A fitted model's guesses for real and hypothetical materials:

ML-r2SCAN meta-GGA gives ordered LiGa0.5Al0.5S2 [I-4] an electron effective mass m* of 0.6 m0. ML-r2SCAN meta-GGA gives Mg(OH)Br [P3m1] an electron effective mass m* of 0.3 m0. ML-r2SCAN meta-GGA predicts that Na16Zr2Ti3Ag24Se30 [P-62m] has an electron effective mass m* of 2.4 m0. ML-r2SCAN+rVV10 gives Sr2TeBr2 [P-3m1] an electron effective mass m* of 0.5 m0. ML-r2SCAN+rVV10 gives BaLaAuTe3 [Cmcm] an electron effective mass m* of 0.7 m0. ML-r2SCAN+rVV10 predicts that ordered KLiTe0.5S0.5 [P4mm] has an electron effective mass m* of 0.3 m0. ML-r2SCAN+rVV10 predicts that RbNa2P [Pmmn] has an electron effective mass m* of 0.16 m0. ML-r2SCAN+rVV10 gives Tb3Bi11TeS23 [Pmmn] an electron effective mass m* of 0.4 m0. ML-r2SCAN meta-GGA predicts that YNb3Te6 [P63/mcm] has an electron effective mass m* of 0.6 m0. ML-r2SCAN meta-GGA predicts that MgRuSbO6 [P42nm] has an electron effective mass m* of 2.2 m0. ML-r2SCAN+rVV10 gives Ba3Mo2As4 [F-43m] an electron effective mass m* of 1.5 m0. ML-r2SCAN+rVV10 gives K7CaTl3Sn2Br20 [C2/c] an electron effective mass m* of 1.3 m0.